ML-DFT (r2SCAN) gives a-SiO2/a-HfO2 (oxide layer: 75% Ga + 25% Yb) (remark: a learned potential made the glass; this method failed a lab check; the HfO2 is largely crystalline) a gate threshold voltage shift of 0.040 V.